Estimates for ideal, clean interfaces

Q: What does estimated r2SCAN+rVV10 give for GdVO4 (100) deposited on Tm2O2S (0001)?
A: The work of separation W_sep is 1.2 J/m^2.

Q: What does estimated r2SCAN+rVV10 give for Fm-3m NiO(100) on P4/nmm LaSF(001)?
A: The work of separation W_sep is 0.7 J/m^2.